Calculated results with some random noise added

* 4H-SiC, complex of P on the C sublattice and an extra C atom between lattice sites at nearest-neighbour separation: approximate HSE06 (remark: P_C–C_i(+3) has rearranged away from the named sites) binding energy (positive if they attract) (Fermi level at the valence band's top) -0.81 eV
* bixbyite In2O3, vacancy of O next to a vacancy of O: approximate HSE06 binding energy (positive if they attract) (v_O(+2) + v_O(+2) → v_O–v_O(+4)) -1.12 eV
* alpha-quartz SiO2 [P3221], complex of substitutional F on the O sublattice and Sn replacing a Si atom: approximate HSE06 stabilization energy of the pair in F_O(+1) + Sn_Si(0) → F_O–Sn_Si(+1) 0.42 eV
* zinc-blende InP, vacancy on the In sublattice and the Mg_In substitutional defect side by side: approximate HSE06 (remark: Mg_In–v_In can rearrange into a lower defect; v_In can rearrange into a lower defect) fixed-charge binding energy (q = -3) -0.67 eV
* monoclinic HfO2, oxygen vacancy beside silicon at a hafnium site: approximate HSE06 binding energy (attraction positive) for Si_Hf(0) + v_O(+2) → Si_Hf–v_O(+2) 1.2 eV
* monoclinic ZrO2, Cl on O's site next to a vacancy of Zr: approximate HSE06 (remark: Cl_O–v_Zr(+1) can rearrange into a lower defect; the host may rearrange around Cl_O–v_Zr(+1); Cl_O–v_Zr can rearrange into a lower defect; the host may rearrange around v_Zr(0); v_Zr can rearrange into a lower defect) complex binding energy for total charge +1 1.76 eV
* C [Fd-3m], complex of P in place of one C atom and an extra, interstitial C atom: approximate HSE06 binding energy (positive if they attract) (Fermi level at the valence band's top) -0.02 eV
* Hf0.5Zr0.5O2 in hafnia's polar orthorhombic form, with Hf and Zr in alternate (001) planes, complex of a V_Hf vacancy and a H_i interstitial: approximate HSE06 (remark: v_Hf can rearrange into a lower defect) binding energy (positive if they attract) (v_Hf(-2) + H_i(+1) → v_Hf–H_i(-1)) 1.98 eV
* BN [F-43m], Si on B's site next to interstitial H: approximate HSE06 Fermi-level-dependent binding energy at the valence band's top -0.54 eV
* silicon, indium on the silicon site next to tin substituting for silicon: approximate HSE06 neutral-state association energy 0.23 eV
* alpha-Al2O3, Zn_Al-Zn_Al complex: approximate HSE06 binding energy for Zn_Al(0) + Zn_Al(+1) → Zn_Al–Zn_Al(+1) 0.61 eV
* zinc-blende SiGe [F-43m], complex of a Sb_Si substitution and a Ge vacancy, an ordered alloy: approximate HSE06 (remark: Sb_Si–v_Ge(0) can rearrange into a lower defect; Sb_Si–v_Ge can rearrange into a lower defect; v_Ge(-1) can rearrange into a lower defect) reaction energy gain for Sb_Si(+1) + v_Ge(-1) → Sb_Si–v_Ge(0) 1.48 eV
* 2H-MoS2 [P63/mmc], rhenium substituting for molybdenum next to a V_Mo vacancy: approximate HSE06 (remark: the donor level of Re_Mo is probably too deep) binding energy (positive if they attract) (Re_Mo(+1) + v_Mo(-1) → Re_Mo–v_Mo(0)) 0.25 eV
* germanium, single N atom replacing Ge as a nearest neighbour of one C atom in place of a host Ge atom: approximate HSE06 binding energy with the Fermi level at mid-gap 0.72 eV
* wurtzite GaN, B_Ga substitution paired with Li replacing a Ga atom: approximate HSE06 binding energy for all-neutral constituents 0.2 eV
* wurtzite BeO, V_O-H_i pair: approximate HSE06 binding energy (attraction positive) for v_O(0) + H_i(-1) → v_O–H_i(-1) 0.74 eV